Surrogate-model predictions

crystal	system	method	result
C-type Sc2O3	C atom occupying a Sc site paired with a Mn interstitial	estimated HSE06	binding energy of the neutral pair 3.24 eV
m-ZrO2	complex of substitutional Na on the Zr sublattice and the O vacancy	estimated HSE06	pair binding energy for a Fermi level at the host's own trapped hole's level 0.44 eV